Approximate values from a learned model

Formula  Symmetry  Functional  Result
rhombohedral Mn2CoNiO6  R-3, #148  ML-r2SCAN+U  average linear thermal expansivity at T = 300 K 6.9 ppm/K
tri-α-PbO2-type zinc tantalate  -  ML-r2SCAN  average linear thermal expansivity at T = 300 K 6.5 ppm/K
half-Heusler YbPtBi  -  ML-r2SCAN, quasi-harmonic to first order  direction-averaged linear expansion coefficient α_L(300 K) computed with the r2SCAN functional 11.5 ppm/K
orthorhombic RbCaNbO4  Pnma, #62  ML-r2SCAN, quasi-harmonic to first order  direction-averaged linear expansion coefficient α_L(300 K) computed with the r2SCAN functional 15.5 ppm/K
spinel magnesium thioaluminate  -  ML-r2SCAN, quasi-harmonic to first order  direction-averaged linear expansion coefficient α_L(300 K) computed with the r2SCAN functional 7.7 ppm/K
orthorhombic MgNiAs  Pnma, #62  ML-r2SCAN  average linear thermal expansivity at T = 300 K 16.5 ppm/K
triclinic Ti8GeSi7  P-1, #2  ML-r2SCAN, quasi-harmonic to first order  direction-averaged linear expansion coefficient α_L(300 K) computed with the r2SCAN functional 8.3 ppm/K
monoclinic GeIr2Te3  P21, #4  ML-r2SCAN, quasi-harmonic to first order  direction-averaged linear expansion coefficient α_L(300 K) computed with the r2SCAN functional 7.9 ppm/K
monoclinic VWSi2  Pm, #6  ML-r2SCAN  average linear thermal expansivity at T = 300 K 6.9 ppm/K
tetragonal Hf2Ti10Mn10Ni  I4/mmm, #139  ML-r2SCAN, quasi-harmonic to first order  direction-averaged linear expansion coefficient α_L(300 K) computed with the r2SCAN functional 10.7 ppm/K
triclinic K2Sr3Br8  P1, #1  ML-r2SCAN, quasi-harmonic to first order  direction-averaged linear expansion coefficient α_L(300 K) computed with the r2SCAN functional 25.8 ppm/K
Hf3Ti3RhC4  P-3c1  ML-r2SCAN, quasi-harmonic to first order  direction-averaged linear expansion coefficient α_L(300 K) computed with the r2SCAN functional 6.4 ppm/K